Estimates, from a fitted model

Columns: ML-estimated bulk modulus [GPa]; ML-estimated thermal conductivity [W/m·K]; ML-estimated linear thermal expansion coefficient [10⁻⁶/K]
Rb<sub>6</sub>Se<sub>10</sub>O<sub>23</sub> = 21, 1.15, 34.8
Be22Ru = 140, 51, 10.0
As4Sn3 = 48, 12.5, 14.3
Rb<sub>6</sub>LuS<sub>4</sub>F<sub>19</sub> = 17, 0.70, 37.2
AlB4Ce = 170, 33.5, 7.3
Pd<sub>6</sub>N = 190, 18.4, 12.0
CoClO = 38, 6.2, 16.8
Ge<sub>3</sub>Fe<sub>2.75</sub>Al<sub>0.25</sub>O<sub>10.5</sub> (C2/m, #12) = 130, 6.7, 4.5
CuBr<sub>0.1</sub>Cl<sub>0.9</sub> = 41, 0.58, 13.2
Ir<sub>0.6</sub>Ti<sub>0.4</sub> = 270, 15.1, 8.5
Y<sub>2</sub>Cr<sub>4</sub>Te<sub>9</sub> = 48, 1.26, 12.4
Hf<sub>0.25</sub>As<sub>0.75</sub>Ni<sub>2</sub> = 180, 7.1, 13.1
Ni<sub>2</sub>Mo<sub>3</sub>C<sub>0.4</sub>N<sub>0.6</sub> = 340, 10.5, 8.2
CaMnAs<sub>2</sub>O<sub>7</sub> = 76, 2.84, 11.0
Eu2Se3O12 = 50, 3.16, 13.0
Hf<sub>7</sub>Co = 110, 8.6, 7.6